Estimates, from a fitted model

# ML-estimated shear modulus [GPa]; ML-estimated average atomic volume [Å³]; ML-estimated Young modulus [gigapascals]; ML-estimated thermal conductivity κ [W/(m K)]
Mn2GePt is 52 14.38 140 5.9
Ag<sub>3</sub>CrF<sub>6</sub> is 12.5 13.68 33 0.72
HNbRu (P6<sub>3</sub>/mmc, hexagonal) is 90 10.94 240 28.8
Nb₁.₈Ta₀.₂HoC is 62 17.15 160 17.5
Nd<sub>0.98</sub>Ho<sub>0.02</sub>GaO<sub>3</sub> is 90 11.56 230 5.4
La<sub>3</sub>NOSe<sub>2</sub> is 33.7 23.4 90 2.06
Ca2TiGeO6 is 106 10.70 270 3.78
B<sub>2</sub>BaO<sub>7</sub>Sm<sub>2</sub> is 43.5 13.29 110 1.91
Ga1.4Nd0.6O3 is 67 12.17 180 5.5
Mg<sub>2</sub>Ta is 44.0 20.0 110 18.9
Mg<sub>3</sub>As<sub>1.4925</sub>Bi<sub>0.3731</sub>P<sub>0.1244</sub>Te<sub>0.01</sub> is 22.5 22.9 57 1.51
Cs5Al19O31 is 48.4 13.89 120 3.74
Cu2Ga0.09Ge0.91Se3 (Imm2) is 21.8 21.7 55 1.64
Gd2Te2O7 is 39.7 14.76 100 1.82
Mn2.925Ca0.081Zn0.069Al1.9Te0.06Si2.94O12 is 95 9.87 230 3.50
PrAl2Rh2O (I4/mmm) is 70 15.60 180 17.0
AsP<sub>3</sub>Tc is 114 15.80 270 12.5
Pr2Co2I3 is 13.9 29.0 38 1.07
GaS<sub>3</sub>Tb is 30.8 21.7 80 1.44
TmTi9Fe6Sb9 is 57 17.95 150 4.20
Cr<sub>2</sub>GeN (P6<sub>3</sub>/mmc, hexagonal) is 84 11.39 210 15.4
B<sub>50</sub>O<sub>2</sub> is 173 7.47 400 56
AlCPr<sub>3</sub> is 38.6 26.0 100 2.07
Pd4O is 43.1 13.42 120 19.3
AuTa is 76 17.28 210 36.5
Nd<sub>4</sub>O<sub>11</sub>Rh<sub>2</sub>Si is 61 12.78 160 1.87
Cu<sub>2</sub>O<sub>4</sub>Si is 54 10.56 140 5.4
CeSr2ReO6 is 51 14.34 140 2.01